Calculated results with some random noise added

[approximate HSE06] zinc-blende GaP, N substituting for P as a nearest neighbour of an empty P lattice site (remark: N_P–v_P can rearrange into a lower defect; v_P can rearrange into a lower defect): reaction energy gain for N_P(0) + v_P(-1) → N_P–v_P(-1) = 0.24 eV
[approximate r2SCAN] ZrSiO4 (I41/amd), Ni migration by the interstitial mechanism, zircon-type, charge 0: migration energy (along [0 0 1]) = 0.06 eV
[approximate HSE06] diamond cubic Si, In on Si's site next to P on Si's site: binding energy (positive if they attract) (Fermi level at the conduction band's bottom) = 0.94 eV
[approximate HSE06] zinc-blende AlAs, substitutional Si on the Al sublattice beside substitutional O on the As sublattice: complex binding energy, O_As(0) + Si_Al(+1) → O_As–Si_Al(+1) = 0.5 eV
[approximate HSE06] HfZrO4 (Pc), one Mg atom in place of a host Hf atom adjacent to C on the O sublattice, an ordered alloy: energy of the -2/-4 transition above the valence band top = 3.66 eV
[approximate HSE06] 4H-SiC (P63mc), nearest-neighbor pair of As substituting for Si and As substituting for Si: binding energy with the Fermi level at mid-gap = -0.78 eV
[approximate r2SCAN] Ga2O3 (C2/m), migration of interstitial K, β-phase, charge +1: migration barrier (along [0 1 0]) = 0.68 eV
[approximate HSE06] rock-salt MgO, O vacancy beside a Sc atom occupying a Mg site: transition level below conduction band (+3/+2) = 4.25 eV
[approximate HSE06] monoclinic ZrO2, single Ta atom replacing Zr and substitutional Ge on the Zr site on neighbouring sites (remark: some electrons of Ge_Zr–Ta_Zr(-2) may be the host's own): fixed-charge binding energy (q = -2) = 0.31 eV
[approximate r2SCAN] polar orthorhombic HfO2, S_O + V_O complex in the +2 charge state: migration enthalpy (along [0 0 1]) = 1.61 eV
[approximate r2SCAN] ZnS, H_int(+1), zinc-blende: energy barrier for diffusion (excluding formation) (in all three dimensions) = 0.35 eV
[approximate HSE06] bixbyite In2O3, germanium at an indium site next to a Ge_In substitution: binding energy (Fermi level at mid-gap) = -0.34 eV
[approximate HSE06] cubic Y2O3 (Ia-3), Zr on Y's site next to a vacancy of Y (remark: at or just beyond a band edge in HSE06): -2/-3 level relative to the VBM = 6.04 eV
[approximate HSE06] crystalline InGaZnO4, with Ga and Zn ordered in rows, Hf on the In sublattice in the first coordination shell of the Ga monovacancy (remark: Hf_In–v_Ga can rearrange into a lower defect): -1/-2 thermodynamic level (from VBM) = 1.47 eV
[approximate HSE06] zinc-blende CdTe, substitutional As on the Te sublattice paired with the Cd vacancy (remark: the host may rearrange around As_Te–v_Cd(-1); As_Te–v_Cd can rearrange into a lower defect): binding energy for As_Te(-1) + v_Cd(0) → As_Te–v_Cd(-1) = 0.56 eV
[approximate HSE06] BN (F-43m), interstitial antimony diffusion, zinc-blende, charge +3 (remark: r2SCAN's barrier changed by -0.38 eV from the smaller supercell to the larger, so it may not be converged in the cell's size): hopping barrier for long-range diffusion (in all three dimensions) = 6.43 eV
[approximate HSE06] β-Si3N4, Al on Si's site next to Hf on Si's site (remark: some electrons of Al_Si–Hf_Si(-2) may be the host's own): fixed-charge binding energy for Al_Si(-1) + Hf_Si(-1) → Al_Si–Hf_Si(-2) = -0.43 eV
[approximate r2SCAN] CoSi2 (Fm-3m), O_i, fluorite-type: kinetic barrier to long-range diffusion (in all three dimensions) = 1.27 eV
[approximate r2SCAN] C (Fd-3m), Cr on interstitial sites with charge 0, diamond-cubic (remark: At the highest saddle the closed shell isn't the lowest electronic state): kinetic barrier to long-range diffusion (in all three dimensions) = 3.39 eV
[approximate HSE06] CuAu-type InGaAs2, Si on In's site next to a vacancy of In, an ordered alloy: E(-1/-2) − E_VBM = 0.34 eV
[approximate HSE06] wurtzite GaN, N vacancy beside a Ge_Ga substitution: defect-pair binding energy for Ge_Ga(+1) + v_N(-1) → Ge_Ga–v_N(0) = 1.28 eV
[approximate HSE06] theta-Al2O3 (C2/m), complex of F substituting for O and a missing O atom: binding energy (positive if they attract) (Fermi level at mid-gap) = -0.12 eV
[approximate r2SCAN] WS2 (P63/mmc), La in interstitial configuration carrying total charge +3, bulk 2H (remark: r2SCAN's barrier changed by -0.44 eV from the smaller supercell to the larger, so it may not be converged in the cell's size): kinetic barrier to long-range diffusion (within the (0 0 1) plane) = 2.21 eV
[approximate HSE06] wurtzite ZnO, Zn vacancy: position of the -1/-2 level above the VBM = 0.81 eV
[approximate HSE06] anatase TiO2 (I41/amd), F_O-Mg_Ti pair: binding energy (positive if they attract) (F_O(+1) + Mg_Ti(-2) → F_O–Mg_Ti(-1)) = 0.55 eV
[approximate HSE06] zinc-blende GaAs, In on Ga's site next to a vacancy of Ga (remark: In_Ga–v_Ga can rearrange into a lower defect; v_Ga can rearrange into a lower defect): association energy for In_Ga(0) + v_Ga(-3) → In_Ga–v_Ga(-3) = 0.31 eV
[approximate HSE06] rutile SnO2, Sb substituting for Sn next to Zn on the Sn sublattice: transition level above valence band (0/-1) = 0.77 eV
[approximate HSE06] zinc-blende ZnSe, single Al atom replacing Zn immediately neighbouring the V_Se defect (remark: the host may rearrange around Al_Zn–v_Se(-1)): energy lowering upon pairing, Al_Zn(+1) + v_Se(0) + 2 e⁻ → Al_Zn–v_Se(-1) = 0.86 eV
[approximate HSE06] α-quartz SiO2, nearest-neighbor pair of magnesium replacing a silicon atom and substitutional fluorine on the oxygen sublattice: thermodynamic 0/-1 level above the valence band = 2.09 eV
[approximate HSE06] rutile GeO2, Si substituting for Ge as a nearest neighbour of a vacancy left by a missing Ge atom (remark: Si_Ge–v_Ge can rearrange into a lower defect; v_Ge can rearrange into a lower defect): complex binding energy with E_F at mid-gap = 0.26 eV
[approximate HSE06] diamond-cubic Ge (Fd-3m), Sn at a site normally held by Ge immediately neighbouring Al substituting for Ge: neutral-state association energy = -1.09 eV
[approximate HSE06] 2H-WSe2 (P63/mmc), N_Se-P_Se pair (remark: N_Se–P_Se(-2) has its parts in two layers): location of ε(-1/-2) above the valence band edge = 0.53 eV